# Neural-network predictions for real and hypothetical materials

1. monolayer SnSe on As(0001): ML-r2SCAN+rVV10 unrelaxed work of separation W_sep 0.37 J m⁻²
2. monolayer ZrS₂ in contact with TiC(100): ML-r2SCAN+rVV10 unrelaxed work of separation W_sep 0.63 J m⁻²
3. monolayer PdSe₂ in contact with Ru(0001): ML-r2SCAN+rVV10 unrelaxed work of separation W_sep 3.44 J m⁻²
4. monolayer BiOBr on PtTe2: ML-r2SCAN+rVV10 unrelaxed work of separation W_sep 0.22 J m⁻²
5. monolayer ZrS3 on Pb(111): ML-r2SCAN+rVV10 unrelaxed work of separation W_sep 0.42 J m⁻²
6. monolayer MoSe2 on TiSe2: ML-r2SCAN+rVV10 unrelaxed work of separation W_sep 0.28 J m⁻²
7. monolayer ZrNCl on TaSe2: ML-r2SCAN+rVV10 unrelaxed work of separation W_sep 0.23 J m⁻²
8. monolayer Bi2Te3 on CoSi2(111): ML-r2SCAN+rVV10 unrelaxed work of separation W_sep 0.63 J m⁻²